{"compound": "Ba3OSi", "space_group": "Pnma, no. 62", "system": "vacant oxygen site", "method": "ML-HSE06", "remark": "further charges may be stable", "(+/0) defect level above the top of the valence band [eV]": 0.45}
{"compound": "Os6Ru5Rh7 intermetallic", "space_group": "I4/mmm, no. 139", "method": "ML-r2SCAN", "bulk resistivity at room temperature [uOhm cm]": 11.2}
{"compound": "strontium calcium indium oxide Sr4Ca3InO12", "space_group": "Im-3m, no. 229", "method": "ML-r2SCAN", "shear modulus [GPa]": 46.2}
{"compound": "SrYAl3O7", "space_group": "P1", "method": "ML-r2SCAN", "remark": "without LO-TO splitting", "highest optical phonon frequency at Γ [1/cm]": 902}
{"compound": "C15H20BrNO3(301) surface", "space_group": "P2_1, no. 4", "method": "ML-r2SCAN+U+rVV10", "VBM depth below vacuum [eV]": 5.56}
{"compound": "amorphous Zr57Co43 oxide", "method": "ML-r2SCAN with HSE06's shift", "remark": "a learned potential made the glass; this method failed a lab check", "estimated Tauc bandgap Eg [eV]": 4.14}
{"compound": "KSrHgRu", "space_group": "P4/nmm", "method": "ML-r2SCAN+rVV10", "shear modulus [GPa]": 9.1}
{"compound": "zinc zirconium niobium oxide ZnZrNb2O8", "space_group": "P2, no. 3", "system": "carbon dopant on an oxygen site", "method": "ML-r2SCAN with HSE06 band edges", "remark": "further charges may be stable", "(+/0) defect level above the top of the valence band [eV]": 3.20}
{"compound": "PtZn2In intermetallic", "space_group": "P6_3/mmc, no. 194", "system": "(10-10) slab", "method": "ML-r2SCAN", "workfunction [eV]": 4.22}
{"compound": "Mn3Ti5", "space_group": "I4/mmm", "system": "Ti and Mn on each other's sites, charge: 0", "method": "ML-r2SCAN", "swap energy ΔE_swap for two nearby atoms [eV]": 0.22}
{"compound": "a-Si0.72Ti0.28O2", "method": "ML-r2SCAN+rVV10", "remark": "a learned potential made the glass", "energy of formation [eV atom⁻¹]": -3.04}
{"compound": "calcium zirconium sulfide Ca2ZrS4", "space_group": "Pbam, no. 55", "system": "(010) slab, from the bulk band edges", "method": "ML-HSE06", "VBM depth below vacuum [eV]": 6.00}
{"compound": "MnPt4 intermetallic", "space_group": "I4/m, no. 87", "method": "ML-r2SCAN, quasi-harmonic to first order", "mean linear thermal expansion coefficient at 300 K from r2SCAN [ppm/K]": 10.0}
{"compound": "BAs(110) covered by Pa(101)", "method": "ML-r2SCAN+rVV10 with HSE06 band edges", "remark": "this method failed a lab check", "n-SBH [eV]": 1.18}
{"compound": "Y4Al5 intermetallic", "space_group": "I-4m2, no. 119", "system": "(101) slab", "method": "ML-r2SCAN", "workfunction [eV]": 3.41}
{"compound": "tin(IV) selenide", "space_group": "Fdd2, no. 43", "system": "fluorine dopant on a selenium site, at the defect's most favorable μ limit", "method": "ML-r2SCAN+rVV10 with HSE06 band edges", "remark": "further charges may be stable", "defect formation energy E^f for a mid-gap Fermi level [eV]": 0.98}